Learned estimates of DFT results for possibly hypothetical materials (not first-principles results)

## half-Heusler YPtSb
ML-HSE06 hybrid DFT results
electronic part of the relative permittivity (ε_el): 15.6